Neural-network predictions (not simulated directly)

crystal  space group  case  functional  remark  result
melt-quenched amorphous Te$_{62}$As$_{23}$Ta$_{15}$  -  -  ML-r2SCAN with HSE06's shift  a learned potential made the glass; this method failed a lab check  predicted optical gap E$_{opt}$ from Tauc extrapolation 0.87 eV
GeC  P3m1  Al on Ge's site  ML-r2SCAN with HSE06 band edges  further charges may be stable  ε(0/1-) − E$_{v}$ 0.28 eV
melt-quenched amorphous HfO$_{2}$-TiO$_{2}$-Y$_{2}$O$_{3}$ (30.1 mol% TiO$_{2}$ and 3.6 mol% Y$_{2}$O$_{3}$, balance HfO$_{2}$)  -  -  ML-r2SCAN+rVV10  a learned potential made the glass  density ρ 7.73 g/cm³
CuHgMgSnTe$_{4}$  I$\bar{4}$  -  ML-r2SCAN meta-GGA  -  shear modulus G 10.6 GPa
A15 W  -  dilute Mn dopant  ML-r2SCAN meta-GGA  -  solution enthalpy referenced to the pure solute element 0.48 eV
Ag$_{4}$CaIn$_{2}$  R$\bar{3}$m  -  ML-DFT (PBEsol)  -  bulk elastic modulus 63 GPa
LaNa$_{2}$PuS$_{4}$  P2/m  -  ML-r2SCAN+rVV10  -  bulk elastic modulus 45.7 GPa
Mg$_{3}$Sr/Al$_{2}$O$_{3}$ interface  -  -  ML-r2SCAN meta-GGA  a learned potential made the glass; this method failed a lab check  metal gate effective work function 3.30 eV
amorphous Si83Y17 oxide  -  -  an ML model of a learned potential  -  density ρ 2.64 g/cm³
Ga(010) on top of Sr-terminated SrZrO$_{3}$(101) (orthorhombic perovskite structure)  -  -  ML-r2SCAN+rVV10 with HSE06 band edges  -  electron Schottky barrier 1.42 eV
FeNaO$_{8}$W$_{2}$  C2/c  (1 0 $\bar{2}$) slab  ML-r2SCAN+U  -  surface energy σ 0.58 J/m2
Cs$_{2}$Pd$_{3}$S$_{4}$  Fmmm  -  ML-r2SCAN+rVV10  without LO-TO splitting  highest-frequency Γ mode without LO–TO splitting 350 cm⁻¹
Ca$_{2}$N$_{2}$Zn  I4/mmm  gadolinium replacing calcium (Gd$_{\mathrm{Ca}}$)  ML-r2SCAN with HSE06 band edges  further charges may be stable; 4f levels left out  ε(0/1-) − E$_{v}$ 1.66 eV
cubic Mo$_{3}$Si(110) on tetragonal Ba$_{2}$ZrO$_{4}$(001)  -  -  ML-r2SCAN+rVV10 with HSE06 band edges  this method failed a lab check  electron Schottky barrier 0.58 eV
melt-quenched amorphous As$_{52}$Te$_{40}$Sb$_{8}$  -  -  ML-r2SCAN+rVV10  a learned potential made the glass  density ρ 5.39 g/cm³
As$_{2}$BLu  I$\bar{4}$2d  nickel replacing lutetium (Ni$_{\mathrm{Lu}}$)  ML-r2SCAN with HSE06 band edges  further charges may be stable  ε(0/1-) − E$_{v}$ 0.11 eV